Estimated by a model fitted to DFT

ML-estimated r²SCAN+rVV10 run on trigonal La2O3 (0001)/hexagonal InGaO3 (0001) interface finished: work of separation = 1.2 J/m²
ML-estimated r²SCAN+rVV10 run on cubic Laves phase YPt2 (111)/orthorhombic TlI (001) interface (remark: this method failed a lab check: work of separation) finished: work of separation = 1.1 J/m²
ML-estimated r²SCAN+rVV10 run on P63/mcm Zr5Si3(0001) on Pm-3m FeCo(110) finished: work of separation = 3.8 J/m²
ML-estimated r²SCAN+rVV10 run on Pm-3m ScPt(111) on I4/mmm K2MgH4(001) (remark: this method failed a lab check: work of separation) finished: work of separation = 0.9 J/m²
ML-estimated r²SCAN+rVV10 run on P-3m1 NiTe2(0001) on I-42d AgInTe2(001) (remark: this method failed a lab check: work of separation) finished: work of separation = 0.2 J/m²
ML-estimated r²SCAN+rVV10 run on Pa-3 CuS2(110) on Fm-3m NbC(100) finished: work of separation = 1.1 J/m²
ML-estimated r²SCAN+rVV10 run on fcc Au (111)/tetragonal CuGaSe2 (103) interface (remark: this method failed a lab check: work of separation) finished: work of separation = 1 J/m²
ML-estimated r²SCAN+rVV10 run on rock-salt PaN (111)/cubic TmAu (110) interface finished: work of separation = 2.7 J/m²
ML-estimated r²SCAN+rVV10 run on hexagonal Be (0001)/antiperovskite Ti3InN (110) interface finished: work of separation = 3.6 J/m²
ML-estimated r²SCAN+rVV10 run on α-Ta (110)/orthorhombic PdGe (101) interface finished: work of separation = 4 J/m²
ML-estimated r²SCAN+rVV10 run on cubic LaPd3 (100)/trigonal Pr2O2Se (0001) interface (remark: this method failed a lab check: work of separation) finished: work of separation = 1.4 J/m²
ML-estimated r²SCAN+rVV10 run on hexagonal Hf2S (0001)/rhombohedral RbTmS2 (10-14) interface (remark: this method failed a lab check: work of separation) finished: work of separation = 1.9 J/m²
ML-estimated r²SCAN+rVV10 run on P6/mmm YSi2(10-10) on P4/mbm V3B2(201) finished: work of separation = 3.4 J/m²
ML-estimated r²SCAN+rVV10 run on β′-NbRu (110)/trigonal Sc2C (0001) interface finished: work of separation = 3.4 J/m²
ML-estimated r²SCAN+rVV10 run on tetragonal V3B2 (110)/ferroelectric orthorhombic HfO2 (110) interface (remark: this method failed a lab check: work of separation) finished: work of separation = 2.8 J/m²
ML-estimated r²SCAN+rVV10 run on Fm-3m CoSi2(110) on P4/mmm TaRu(101) finished: work of separation = 4.7 J/m²